| compound | space group | method | result |
|---|---|---|---|
| orthorhombic AgBi3 | Cmcm | ML-r²SCAN+rVV10 | mean linear CTE at 300 K 19 10⁻⁶/K |
| triclinic Ca2PbHfO6 | P-1 | ML-r²SCAN, quasi-harmonic to first order | r2SCAN-calculated average linear thermal expansivity at T = 300 K 8 10⁻⁶/K |
| monoclinic ZnAu2SnO6 | Cc | ML-r²SCAN | mean linear CTE at 300 K 7 10⁻⁶/K |
| YMg2Cr3S4O4 | Pmc21 | ML-r²SCAN+rVV10, quasi-harmonic to first order | r2SCAN-calculated average linear thermal expansivity at T = 300 K 8 10⁻⁶/K |
| MgNi2Sn2 | Pmmn | ML-r²SCAN, quasi-harmonic to first order | r2SCAN-calculated average linear thermal expansivity at T = 300 K 15 10⁻⁶/K |
| hexagonal silicon nitride (Si3N4) | P63/m | ML-r²SCAN | mean linear CTE at 300 K 1 10⁻⁶/K |
| cubic Pd7Sn | P4332 | ML-r²SCAN, quasi-harmonic to first order | r2SCAN-calculated average linear thermal expansivity at T = 300 K 13 10⁻⁶/K |
| Ni7Fe2S8 | R-3m | ML-r²SCAN | mean linear CTE at 300 K 11 10⁻⁶/K |
| Ba4In6O19 | I23 | ML-r²SCAN, quasi-harmonic to first order | r2SCAN-calculated average linear thermal expansivity at T = 300 K 10 10⁻⁶/K |
| orthorhombic LaPdGa2 | Cmmm | ML-r²SCAN, quasi-harmonic to first order | r2SCAN-calculated average linear thermal expansivity at T = 300 K 13 10⁻⁶/K |
| orthorhombic W9C | Pmm2 | ML-r²SCAN | mean linear CTE at 300 K 5 10⁻⁶/K |
| trigonal Hf4Sc12BN5 | P-3m1 | ML-r²SCAN, quasi-harmonic to first order | r2SCAN-calculated average linear thermal expansivity at T = 300 K 8 10⁻⁶/K |
| tetragonal LiCuAl2S4 | I-4 | ML-r²SCAN, quasi-harmonic to first order | r2SCAN-calculated average linear thermal expansivity at T = 300 K 9 10⁻⁶/K |
| cubic ordered SrSe0.75S0.25 | P-43n | ML-r²SCAN | mean linear CTE at 300 K 14 10⁻⁶/K |
| orthorhombic YHo3HfGa2O11 | Cmc21 | ML-r²SCAN, quasi-harmonic to first order | r2SCAN-calculated average linear thermal expansivity at T = 300 K 7 10⁻⁶/K |
| orthorhombic ScCoGe | Pnma | ML-r²SCAN | mean linear CTE at 300 K 11 10⁻⁶/K |
| orthorhombic BaPdIn | Pbcm | ML-r²SCAN | mean linear CTE at 300 K 17 10⁻⁶/K |
| triclinic BaMgMoO5 | P-1 | ML-r²SCAN, quasi-harmonic to first order | r2SCAN-calculated average linear thermal expansivity at T = 300 K 13 10⁻⁶/K |
| La3BSeO5 | R-3c | ML-r²SCAN, quasi-harmonic to first order | r2SCAN-calculated average linear thermal expansivity at T = 300 K 10 10⁻⁶/K |
| Ta2N | I41/amd | ML-r²SCAN | mean linear CTE at 300 K 5 10⁻⁶/K |
| monoclinic Mg2VN3 | C2/c | ML-r²SCAN | mean linear CTE at 300 K 9 10⁻⁶/K |
| tetragonal Se5Al6 | I4/m | ML-r²SCAN, quasi-harmonic to first order | r2SCAN-calculated average linear thermal expansivity at T = 300 K 12 10⁻⁶/K |
| hexagonal tin nitride (Sn3N4) | P63/m | ML-r²SCAN, quasi-harmonic to first order | r2SCAN-calculated average linear thermal expansivity at T = 300 K 2 10⁻⁶/K |
| rhombohedral Sr13Sn2 | R32 | ML-r²SCAN+rVV10, quasi-harmonic to first order | r2SCAN-calculated average linear thermal expansivity at T = 300 K 18 10⁻⁶/K |
| orthorhombic NbNiIr | Pnma | ML-r²SCAN, quasi-harmonic to first order | r2SCAN-calculated average linear thermal expansivity at T = 300 K 8 10⁻⁶/K |
| TaCr | Fd-3m | ML-r²SCAN | mean linear CTE at 300 K 6 10⁻⁶/K |
| orthorhombic Rh3SnSi | Imma | ML-r²SCAN, quasi-harmonic to first order | r2SCAN-calculated average linear thermal expansivity at T = 300 K 9 10⁻⁶/K |
| monoclinic Li2La4V2Fe2Mo2O23 | C2/c | ML-r²SCAN | mean linear CTE at 300 K 10 10⁻⁶/K |
| Nb3Sn | Pmmn | ML-r²SCAN, quasi-harmonic to first order | r2SCAN-calculated average linear thermal expansivity at T = 300 K 8 10⁻⁶/K |
| hexagonal Sc2InN | P63/mmc | ML-r²SCAN+rVV10, quasi-harmonic to first order | r2SCAN-calculated average linear thermal expansivity at T = 300 K 10 10⁻⁶/K |
| monoclinic AgInTeO | Cc | ML-r²SCAN+rVV10, quasi-harmonic to first order | r2SCAN-calculated average linear thermal expansivity at T = 300 K 6 10⁻⁶/K |
| monoclinic Nb3Te4Se2 | C2/m | ML-r²SCAN+rVV10, quasi-harmonic to first order | r2SCAN-calculated average linear thermal expansivity at T = 300 K 17 10⁻⁶/K |